# Machine-learning estimates (not first-principles results)

compound  symmetry  system  method  remark  result
triclinic Fe2OsAl2Si3  No. 2  -  ML-r²SCAN, quasi-harmonic to first order  -  α_V/3 at 300 K (r2SCAN) 7.5 10⁻⁶/K
Y4CuAl  C2/c  -  ML-r2SCAN meta-GGA  -  shear modulus 21.5 GPa
film of C11b TaNi2(112) on rhombohedral SrCN2(01-12)  -  -  ML-r²SCAN+rVV10  this method failed a lab check  separation work 1.61 J m⁻²
monoclinic Ti5Te8 (11-1)  No. 12  -  ML-RPBE  -  RPBE ΔE_ads(*H) 0.66 eV
monoclinic Li4VSi3Ge8O24  No. 14  Li_V  ML-r²SCAN with HSE06 band edges  further charges may be stable  (+/0) charge transition level above the VBM 0.61 eV
non-crystalline Te80Si12Se8  -  -  ML-r²SCAN+rVV10  a learned potential made the glass  density ρ 5.17 g/cm³
Hf2BiSbTe8Au2  Pna21  (110) surface  ML-RPBE  -  RPBE ΔE_ads(*H) 0.38 eV
interface of MgS0.125Se0.5625Te0.3125 with In0.3125Al0.25Ga0.4375As0.3125Sb0.6875 grown on CdS0.5625Se0.4375(110)  -  -  ML-HSE06+SOC  this method failed a lab check  ΔE_c (In0.3125Al0.25Ga0.4375As0.3125Sb0.6875 relative to MgS0.125Se0.5625Te0.3125) -0.36 eV